Surrogate-model predictions

monoclinic HfO2, I on O's site next to a vacancy of O; estimated HSE06; binding energy of the pair in charge state -3: 1.33 eV